Machine-learning estimates, not calculations

crystalline InGaZnO4, with Ga and Zn ordered in rows, complex of silver replacing an indium atom and yttrium replacing a gallium atom
functional: ML-estimated HSE06
pair binding energy for a Fermi level at the valence band's top: 0.11 eV

3C-SiC, nearest-neighbor pair of the C vacancy and Ru on the C site
functional: surrogate HSE06
energy gain upon Ru_C(+1) + v_C(0) → Ru_C–v_C(+1): 2.28 eV

wurtzite GaN, complex of fluorine on the nitrogen site and yttrium at a gallium site
functional: ML-predicted HSE06
pair binding energy at total charge 0: 0.8 eV

monoclinic HfO2, 1NN complex of substitutional Lu on the Hf site with one Si atom in place of a host O atom
functional: ML-estimated HSE06
binding energy, neutral complex from neutral partners: 2.98 eV

zinc-blende AlAs (F-43m), C replacing an As atom next to a Zn atom occupying an Al site
functional: ML-estimated HSE06
binding energy (positive if they attract) (between neutral defects): -0.5 eV

corundum (Al2O3), nearest-neighbour pair of the Si-on-Al substitution and an extra N atom between lattice sites
functional: ML-estimated HSE06
reaction energy gain for Si_Al(+1) + N_i(0) → Si_Al–N_i(+1): 0.27 eV

HfZrO4 (Pc), Ta_Hf-Co_i pair, an ordered alloy
functional: surrogate HSE06
binding energy of the neutral pair: 0.46 eV

diamond cubic Si (Fd-3m), complex of a Ba_Si substitution and substitutional Ge on the Si sublattice
functional: ML-predicted HSE06
binding energy for E_F pinned at the valence band's top: 0.34 eV

α-quartz SiO2, Ga_Si-Sn_Si pair
functional: surrogate HSE06
binding energy of the pair in charge state -2: -1.11 eV

beta-Ga2O3 (C2/m), Ge on Ga's site next to interstitial vanadium (V, which isn't a vacancy)
functional: ML-estimated HSE06 hybrid DFT
Eb (positive if bound) for Ge_Ga^{+1} + vanadium_i^{0} → (Ge_Ga–vanadium_i)^{+1}: 0.07 eV

wurtzite AlN, complex of Mg at an Al site and a Sc atom occupying an Al site
functional: ML-HSE06
pair binding energy for a Fermi level at mid-gap: 0 eV

monoclinic ZrO2, interstitial Fe as a nearest neighbour of the Re-on-Zr substitution
functional: ML-predicted HSE06
binding energy of the neutral pair: 0.49 eV

diamond, one S atom in place of a host C atom and an extra F atom between lattice sites on neighbouring sites
functional: estimated HSE06
reaction energy gain for S_C(+1) + F_i(-1) → S_C–F_i(0): 1.83 eV

β-Si3N4, first-neighbour pair formed by the Be-on-Si substitution and a single C atom replacing Si
functional: estimated HSE06
binding energy (positive if they attract) (between neutral defects): 1.43 eV

wurtzite ZnO, B_Zn-N_O pair
functional: ML-estimated HSE06
binding energy (positive if they attract) (B_Zn(+1) + N_O(-1) → B_Zn–N_O(0)): 1.1 eV